Machine-learning estimates, not calculations

Crystal  Space group  System  Method  Result
m-HfO2  -  Fe_Hf-Cu_i complex  ML-predicted HSE06  binding energy of the pair in charge state 0 1.02 eV
HfZrO4  Pc  substitutional In on the Hf site paired with substitutional Ta on the Hf site at nearest-neighbour distance, an ordered alloy  ML-estimated HSE06  binding energy when E_F lies at mid-gap 0.24 eV